# Approximate values from a learned model for possibly hypothetical materials (not simulated directly)

formula & functional & grain boundary segregation free energy [eV] \\
\hline
sulfur in tantalum at 900 K & ML-DFT-r2SCAN & -2.29 \\
Bi in Cu at 700 K & ML-DFT-r2SCAN & -1.02 \\
titanium in gold at 800 K & ML-DFT-r2SCAN & -0.12 \\
tellurium in iridium at 800 K & ML-DFT-r2SCAN & -1.31 \\